{"compound": "Ga4Ni3PO12", "space_group": "P1", "method": "ML-r²SCAN+U", "electron effective mass [electron masses]": 7.5}
{"compound": "Ba10CeSc4Br4O16", "space_group": "P-1", "method": "ML-r²SCAN+rVV10", "electron effective mass [electron masses]": 41}
{"compound": "Cs2HgSnS4", "space_group": "C2/m", "method": "ML-r²SCAN+rVV10", "electron effective mass [electron masses]": 0.46}
{"compound": "SrCaMnS3", "space_group": "Pnma", "method": "ML-r2SCAN meta-GGA", "electron effective mass [electron masses]": 0.83}
{"compound": "CsRaSiAgTe2Se2", "space_group": "Pnma", "method": "ML-r2SCAN meta-GGA", "electron effective mass [electron masses]": 0.66}
{"compound": "NaSiS2", "space_group": "P2/m", "method": "ML-r²SCAN+rVV10", "electron effective mass [electron masses]": 0.56}
{"compound": "Lu2Si2O7 (lutetium pyrosilicate)", "space_group": "Pnma", "method": "ML-r2SCAN meta-GGA", "electron effective mass [electron masses]": 0.47}
{"compound": "CaCrNi3O7", "space_group": "P21", "method": "ML-HSE06 with spin-orbit coupling where it matters, over all directions", "electron effective mass [electron masses]": 4.9}
{"compound": "Be15MoS16", "space_group": "Pmma", "method": "ML-r2SCAN meta-GGA", "electron effective mass [electron masses]": 2.00}
{"compound": "ordered Zn0.5Cd1.5Se2.5S0.5", "space_group": "Pbcn", "method": "ML-r²SCAN+rVV10", "electron effective mass [electron masses]": 0.229}
{"compound": "ordered Ba0.5Ca0.5SeO4", "space_group": "P-1", "method": "ML-r²SCAN+U", "electron effective mass [electron masses]": 0.58}
{"compound": "SrAgScTe2Se", "space_group": "Cmcm", "method": "ML-r²SCAN+rVV10", "electron effective mass [electron masses]": 0.70}
{"compound": "Rb2HfI6", "space_group": "Fm-3m", "method": "ML-r²SCAN+rVV10", "electron effective mass [electron masses]": 1.15}
{"compound": "SrVWO6", "space_group": "P1", "method": "ML-r²SCAN+U", "electron effective mass [electron masses]": 7.8}
{"compound": "Li2AuTaTe4", "space_group": "P-42m", "method": "ML-r2SCAN meta-GGA", "electron effective mass [electron masses]": 1.33}
{"compound": "Sr3CaTa2O9", "space_group": "P21/c", "method": "ML-r2SCAN meta-GGA", "electron effective mass [electron masses]": 1.08}
{"compound": "BaLa2MgO5", "space_group": "Immm", "method": "ML-r2SCAN meta-GGA", "electron effective mass [electron masses]": 0.83}
{"compound": "Ra2P2S6", "space_group": "Cm", "system": "carriers: both", "method": "ML-HSE06 with spin-orbit coupling where it matters, over all directions", "electron effective mass [electron masses]": 0.78}
{"compound": "NaNb2B2O9", "space_group": "Cc", "method": "ML-r2SCAN meta-GGA", "electron effective mass [electron masses]": 6.1}
{"compound": "NiWO(AsO4)2", "space_group": "Pnma", "method": "ML-r²SCAN+U", "electron effective mass [electron masses]": 2.73}
{"compound": "Tl2Pt2O7 pyrochlore", "method": "ML-r2SCAN meta-GGA", "electron effective mass [electron masses]": 0.45}
{"compound": "Ca2ZnFe(CO3)4", "space_group": "P3m1", "method": "ML-r²SCAN+U", "electron effective mass [electron masses]": 4.1}
{"compound": "C26H22CuN8O12", "space_group": "P-1", "method": "ML-r2SCAN meta-GGA", "electron effective mass [electron masses]": 21.3}
{"compound": "RbNa2VO4", "space_group": "I-42m", "method": "ML-r2SCAN meta-GGA", "electron effective mass [electron masses]": 2.8}